Wherever a method is named below, the value is a machine-learned estimate of what it would give, not a calculation or measurement. Some random noise has been added.

In ML-predicted HSE06, the binding energy of the complex (neutral pair from neutral constituents, positive = bound) associated with a Zr–Ca defect pair (Zr_Si–Ca_Ge) in zincblende Si0.5Ge0.5 (No. 216, atomically ordered alloy) is 2.5 eV.
We report the ML-predicted r2SCAN bulk-to-interface segregation energy for the ZrMo2/Si(111) interface with an interstitial ruthenium atom (remark: an idealized interface) as -2.7 eV.
When the Sc(0001)/VB(111) (CrB type) stack with sulfur at 6.9 atoms per nm² between the layers (remark: not checked against measurements) is treated with ML-predicted r2SCAN, the relaxed interfacial work of separation is 3.4 J m⁻².
Within the ML-predicted HSE06 approximation, the binding energy E<sub>b</sub> (neutral defects, positive = bound) for the Se-Fe pair (Se<sub>Ge</sub>–Fe<sub>i</sub>) in α-Ge takes the value about 1.3 eV.
We report the ML-predicted r2SCAN best-site segregation energy for bismuth occupying one Ge site at the interface between Ni2B and Ge(111) (remark: an idealized interface) as -0.6 eV.
Density functional theory with ML-predicted r2SCAN puts the dopant segregation energy for substitutional carbon at the buried interface of Pd2Ge-covered Si(111) (remark: an idealized interface) at -0.25 eV.
For the binding energy E_b for neutral defects (> 0 is attractive) for a V(Zn)-Ru(i) pair in ZnTe, the ML-predicted HSE06 value is 3.4 eV.
The ML-predicted HSE06 result for the E_bind for neutral defects (isolated defects minus complex) of As on Si's site next to S on N's site in beta-Si3N4 (P63/m) is 2.0 eV.
Using ML-predicted HSE06, we find that the Eb (positive if bound) for neutral defects for Sb replacing C adjacent to a N interstitial defect in 4H-silicon carbide is 2.2 eV.
With exchange and correlation described by ML-predicted r2SCAN, the interfacial segregation energy for bismuth substituting for Si at the SiGe(001) face beneath a layer of Rh (remark: an idealized interface) is -1.0 eV.
According to ML-predicted HSE06, the total binding energy (fully separated minus clustered, neutral charge states throughout) for a vacancy with two Se and one Ga on neighbouring lattice sites in diamond-cubic germanium (Fd3̄m) equals 4.86 eV.
Turning to substitutional zinc on the Ge site at the Ge(111) face beneath a layer of PdSi (remark: an idealized interface), the ML-predicted r2SCAN segregation energy (dopant energy at the best interface site minus that inside the semiconductor) amounts to -0.8 eV.
The ML-predicted HSE06 value of the defect binding energy (pair and separate parts all uncharged, positive means bound) for an extra vanadium atom on the monolayer and an extra zirconium atom on the monolayer side by side in monolayer MoS2 is 2.69 eV.
In the ML-predicted HSE06 description of a Co–Cr defect pair (Co_Zn–Cr_i) in Te1 Zn1, the binding energy of the complex for neutral defects (energy cost of separating the pair) is 1.8 eV.
ML-predicted HSE06 puts the binding energy E_b (neutral defects, energy released on pairing) for interstitial Cr next to interstitial Zn in zinc-blende GaP (F-43m) at about 1.2 eV.
Method: ML-predicted HSE06; property: binding energy (positive if they attract) (between neutral defects); structure: vanadium at an interstitial site adjacent to O at an interstitial site in diamond cubic elemental silicon (Fd-3m); value: about 0.3 eV.
